{"formula": "tetragonal La2ScIr4Ge3", "sg": "P-4m2", "xc": "ML-r2SCAN meta-GGA", "ΔHf [eV atom⁻¹]": -0.93}
{"formula": "monoclinic Ti3Zn4Ga2", "sg": "C2/m", "xc": "ML-r2SCAN meta-GGA", "ΔHf [eV atom⁻¹]": -0.36}